Q: What does ML-r2SCAN+rVV10 give for NiAl(110) on PdCoO2(01−11) (delafossite structure) (remark: this method failed a lab check)?
A: The separation work is 2.60 J m-2.

Task: estimate the ML-r2SCAN+rVV10 result for orthorhombic perovskite-type SrSnO₃(001) covered by Bi(0001) (remark: this method failed a lab check).
Answer: separation work 0.50 J m-2

Task: estimate the ML-r2SCAN+rVV10 result for CrB-type TaB(111) covered by K(110) (remark: this method failed a lab check).
Answer: separation work 1.08 J m-2

Task: estimate the ML-r2SCAN+rVV10 result for Pt(001) on Al2SiO5(101) (andalusite structure) (remark: this method failed a lab check).
Answer: separation work 0.94 J m-2

Task: estimate the ML-r2SCAN+rVV10 result for rhombohedral perovskite-type LaAlO₃(112̄0) covered by Al(001) (remark: this method failed a lab check).
Answer: separation work 1.26 J m-2

Q: What does ML-r2SCAN+rVV10 give for Au(111) on Ta3N5(110) (pseudobrookite structure) (remark: this method failed a lab check)?
A: The separation work is 1.06 J m-2.

Q: What does ML-r2SCAN+rVV10 give for zircon-type YPO₄(100) covered by Au(111) (remark: this method failed a lab check)?
A: The separation work is 0.59 J m-2.

Task: estimate the ML-r2SCAN+rVV10 result for delafossite-type PdCoO₂(011̄2) covered by NiAl(110) (remark: this method failed a lab check).
Answer: separation work 2.38 J m-2